Approximate values: calculated results with some random noise added.

For the Ca_Zr–Al_Zr center in baddeleyite (zirconium dioxide) (remark: the host may rearrange around Al_Zr–Ca_Zr(-1)), approximate HSE06 gives the metastable transition level below conduction band (-1/-2) as 3.2 eV.
The approximate HSE06 number for the metastable transition level below conduction band (+2/+1) of B on Ga's site next to interstitial Be in wurtzite GaN (P63mc) is about -0.06 eV.
When the V_O defect in rutile germania is treated with approximate HSE06, the metastable transition level below conduction band (+1/0) is about 1.1 eV.
The approximate HSE06 number for the metastable transition level below conduction band (+2/+1) of the P_Si–F_O center in zircon-type hafnium orthosilicate is 3.13 eV.
For the metastable transition level below conduction band (+3/+2) for the Li_i–C_O center in monoclinic hafnia (P2_1/c), the approximate HSE06 value is about 2.8 eV.
Evaluating the metastable transition level below conduction band (-2/-3) for the P_Si–Mg_Si center in beta-silicon nitride (P6_3/m) with approximate HSE06 gives 1.36 eV.
For the H_i–B_Al center in aluminum nitride (AlN), the approximate HSE06 metastable transition level below conduction band (+1/0) is 1.5 eV.
